To the reader: each result here is what a machine-learned model estimates the named functional would give, not a calculation or measurement. Some random noise has been added.

The estimated r2SCAN data give the segregation energy (dopant energy at the best interface site minus that inside the semiconductor) for interstitial Mo at the buried interface of La-covered Si(110) (remark: an idealized interface) as -2.35 eV.
At the estimated r2SCAN level, the dopant segregation energy for the B_Si substitutional defect in the interfacial region of Gd5Si3/Si(111) (remark: an idealized interface) is about -0.36 eV.
The entry for the Ga-on-Si substitution at the plane of contact between Pb (fcc) and Si(110) (remark: an idealized interface) records the estimated r2SCAN segregation energy as about -0.5 eV.
The table lists the estimated r2SCAN dopant segregation energy for an interface between V and Ge(110) containing S on the Ge sublattice (remark: an idealized interface) as -3.7 eV.
For Se at a site normally held by Si at the SiGe(001) face beneath a layer of CoSi (remark: an idealized interface), the interfacial segregation energy at the estimated r2SCAN level of theory is -1.5 eV.
For the interfacial dopant segregation energy for an interstitial F atom where Ni2Ge meets Ge(110) (remark: an idealized interface), the estimated r2SCAN value is about -0.78 eV.
The table lists the estimated r2SCAN interfacial segregation energy for the YGa2/Si(111) heterointerface hosting Zn occupying one Si site (remark: an idealized interface) as -2.00 eV.
Modelling Ir on Si(001) with the Zn-on-Si substitution at the interface (remark: an idealized interface) with estimated r2SCAN, one finds that the dopant segregation energy (positive if the dopant prefers the semiconductor interior to every interface site) is -2.07 eV.
